Formula; Theory; Remark; Modulus of elasticity in tension [GPa]
amorphous Fe45B27P28; ML-r2SCAN; "a learned potential made the glass; the modulus is about 15% above a fully relaxed glass's"; 176